Surrogate-model predictions for real and hypothetical materials (not simulated directly).

## HfMo2O8 (C2/c, monoclinic), F_O defect
ML-r2SCAN with HSE06 band edges results
remark: further charges may be stable
transition level above valence band (+1/0): 3.35 eV

## YF3 (Pnma, orthorhombic), Zr_Y defect
ML-HSE results
remark: further charges may be stable
transition level above valence band (+1/0): 7.44 eV

## Al2O3 (Immm, orthorhombic), Hf_Al defect
ML-HSE results
remark: further charges may be stable
transition level above valence band (+1/0): 6.06 eV

## LaScO3 (Pnma, orthorhombic), Sc_i defect
ML-HSE results
remark: further charges may be stable
transition level above valence band (+1/0): 5.16 eV

## Cd4BeTe5 (I-4, tetragonal), Cl_Te defect
ML-HSE results
remark: further charges may be stable
transition level above valence band (+1/0): 1.83 eV

## CuHf2N3 (R-3m, rhombohedral), N_i defect
ML-HSE results
remark: further charges may be stable
transition level above valence band (+1/0): 0.49 eV

## In2S3 (Cc, monoclinic), H_i defect
ML-HSE results
remark: further charges may be stable
transition level above valence band (+1/0): 2.01 eV

## MgZnO2 (P3m1, trigonal), N_O defect
ML-r2SCAN with HSE06 band edges results
remark: further charges may be stable
transition level above valence band (+1/0): 0.80 eV

## Li2Pt(IO3)6 (P3), interstitial H
ML-r2SCAN with HSE06 band edges results
remark: further charges may be stable
transition level above valence band (+1/0): 2.36 eV

## RbCdCl3 (Pnma, orthorhombic), Ni_Cd defect
ML-r2SCAN+rVV10 with HSE06 band edges results
remark: further charges may be stable
transition level above valence band (+1/0): 0.78 eV

## SrP8 (P-1, triclinic), Mn_Sr defect
ML-HSE results
remark: further charges may be stable
transition level above valence band (+1/0): 0.01 eV

## CdZnS2 (Pna21, orthorhombic), N_S defect
ML-HSE results
remark: further charges may be stable
transition level above valence band (+1/0): 0.33 eV